Machine-learning estimates, not calculations

Formula	Symmetry	Case	Method	Result
HfZrO4	Pc	nearest-neighbour pair of the Mn_i defect and a vacancy on the O sublattice, an ordered alloy	surrogate HSE06	binding energy with pair and constituents neutral 1.09 eV
diamond-cubic Ge	-	nearest-neighbour configuration of one C atom in place of a host Ge atom and the Te_Ge substitutional defect	ML-predicted HSE06	binding energy for all-neutral constituents 0.42 eV
α-quartz SiO2	P3221	I in place of one O atom paired with a missing Si atom	ML-predicted HSE06	pair binding energy for a Fermi level at the conduction band's bottom 3.72 eV
sinoite (Si2N2O)	-	interstitial Si adjacent to a single Mo atom replacing Si	ML-predicted HSE06	binding energy (positive if they attract) (Mo_Si(+2) + Si_i(+2) → Mo_Si–Si_i(+4)) -2.37 eV
β-Ga2O3	-	interstitial Co next to interstitial N	ML-HSE06	binding energy with pair and constituents neutral 2.3 eV
wurtzite BeO	-	Li_Be substitutional defect with the Ni-on-Be substitution as its nearest neighbour	surrogate HSE06	association energy for Li_Be(0) + Ni_Be(+1) → Li_Be–Ni_Be(+1) 0.8 eV
2H-WSe2	P63/mmc	nearest-neighbor pair of zinc substituting for tungsten and substitutional tantalum on the tungsten sublattice	ML-estimated HSE06	complex binding energy, Ta_W(-1) + Zn_W(0) + h⁺ → Ta_W–Zn_W(0) 0.44 eV
ZB GaAs	-	As on the Ga site paired with substitutional Sn on the Ga sublattice	ML-HSE06	binding energy evaluated at the valence band's top -0.58 eV